Estimated by a model fitted to DFT

the orthorhombic Ta5B6(010)/face-centered cubic Ag(110) interface was studied in surrogate r2SCAN+rVV10, where its work of separation equals 2.3 J/m².
the tetragonal Rb2HgO2(001)/ReO3-type ScF3(100) interface was studied in surrogate r2SCAN+rVV10, where its work of separation equals 0.3 J/m².
Within surrogate r2SCAN+rVV10, the rhombohedral TlSbTe2(0001)/orthorhombic Ag3AsS4(010) interface is found to have a work of separation of 0.3 J/m².
Within surrogate r2SCAN+rVV10, the tetragonal Ba3In2O6(001)/tetragonal AgIn5Se8(001) interface is found to have a work of separation of 0.5 J/m².
Fd-3m YRh2(100) on Pm-3m Sr3SnO(100) was studied in surrogate r2SCAN+rVV10, where its work of separation equals 2.5 J/m².
Pm-3m BaSnO3(100) on Pm-3m CsPbF3(100) was studied in surrogate r2SCAN+rVV10, where its work of separation equals 1.3 J/m².
P63/mmc Lu(10-11) on Fm-3m ZrN(100) was studied in surrogate r2SCAN+rVV10, where its work of separation equals 3 J/m².
Within surrogate r2SCAN+rVV10, Bi(0001) on top of Ta2C(0001) (anti-CdI2 type) (remark: this method has passed no lab check, and failed one on pairs that react) is found to have a work of separation of 2 J/m².
the TaN(11-20) [P-6m2]/α-Ga(100) interface was studied in surrogate r2SCAN+rVV10, where its work of separation equals 2.7 J/m².
the trigonal Ta2C(01-11)/cubic CsPbBr3(100) interface was studied in surrogate r2SCAN+rVV10 (remark: this method failed a lab check: work of separation), where its work of separation equals 1.1 J/m².
the body-centered cubic Mo(110)/hexagonal Sr(10-10) interface was studied in surrogate r2SCAN+rVV10, where its work of separation equals 2.2 J/m².
the hexagonal Nb3S4(10-10)/tetragonal K2PtCl4(001) interface was studied in surrogate r2SCAN+rVV10 (remark: this method failed a lab check: work of separation), where its work of separation equals 1.3 J/m².
Fm-3m Rh2P(100) on P42/mnm CrO2(100) was studied in surrogate r2SCAN+rVV10, where its work of separation equals 2.4 J/m².
P63mc MoN(11-20) on Pm-3m BaMoO3(110) was studied in surrogate r2SCAN+rVV10, where its work of separation equals 1.8 J/m².
Within surrogate r2SCAN+rVV10, the trirutile-type MgTa2O6(100)/anti-K2NiF4-type Ca4Bi2O(001) interface is found to have a work of separation of 1 J/m².
the monoclinic CuAl(001)/CrB-type NiB(010) interface was studied in surrogate r2SCAN+rVV10, where its work of separation equals 3.7 J/m².
the tetragonal WSi2(001)/orthorhombic AuSn4(110) interface was studied in surrogate r2SCAN+rVV10, where its work of separation equals 1.6 J/m².
Rh(111) on top of ReB2(10−10) (rhenium diboride type) was studied in surrogate r2SCAN+rVV10 (remark: this method has passed no lab check, and failed one on pairs that react), where its work of separation equals 5.2 J/m².
Within surrogate r2SCAN+rVV10, the orthorhombic YGe3(010)/cubic RbHgF3(100) interface (remark: this method failed a lab check: work of separation) is found to have a work of separation of 4.6 J/m².
Within surrogate r2SCAN+rVV10, the cubic Ba3SnO(100)/cubic GaP(100) interface (remark: this method failed a lab check: work of separation) is found to have a work of separation of 1.9 J/m².
Within surrogate r2SCAN+rVV10, the tetragonal CuAu(101)/tetragonal Mo2N(001) interface is found to have a work of separation of 2.8 J/m².
Within surrogate r2SCAN+rVV10, R-3m Sr2NBr(10-11) on P-3m1 Ho2O2Se(01-11) is found to have a work of separation of 0.8 J/m².
the hexagonal Hf(10-11)/tetragonal Cs2HgO2(001) interface was studied in surrogate r2SCAN+rVV10 (remark: this method failed a lab check: work of separation), where its work of separation equals 0.6 J/m².
Within surrogate r2SCAN+rVV10, the monoclinic HfSe3(001)/tetragonal MgH2(100) interface is found to have a work of separation of 0.2 J/m².
the cubic Ir(110)/tetragonal TiAl(110) interface was studied in surrogate r2SCAN+rVV10, where its work of separation equals 5.8 J/m².
Im-3m W(100) on I-42d CuAlS2(110) was studied in surrogate r2SCAN+rVV10 (remark: this method failed a lab check: work of separation), where its work of separation equals 2.8 J/m².
Within surrogate r2SCAN+rVV10, the tetragonal MnIr(112)/cubic BP(110) interface (remark: this method failed a lab check: work of separation) is found to have a work of separation of 2.9 J/m².
the tetragonal NbAs(103)/hexagonal CdSe(11-20) interface was studied in surrogate r2SCAN+rVV10 (remark: this method failed a lab check: work of separation), where its work of separation equals 0.7 J/m².
the cubic CoSi2(111)/Fe2P-type Pd2Si(0001) interface was studied in surrogate r2SCAN+rVV10, where its work of separation equals 3 J/m².
Within surrogate r2SCAN+rVV10, R-3m PdCoO2(0001) on Pnma Co2Si(001) is found to have a work of separation of 4.9 J/m².
Within surrogate r2SCAN+rVV10, Pm-3m ZrIr3(110) on P21/m Nb2Se3(10-1) is found to have a work of separation of 2.2 J/m².
Within surrogate r2SCAN+rVV10, the trigonal La2O2S(0001)/orthorhombic LaOS(110) interface is found to have a work of separation of 0.8 J/m².